Estimated by a model fitted to DFT

1. YPO4(110) on ScVO4(110): ML-predicted r2SCAN+rVV10 separation work 1.6 J/m2
2. Ti2Se(010) on VN(100): ML-predicted r2SCAN+rVV10 separation work 2.2 J/m2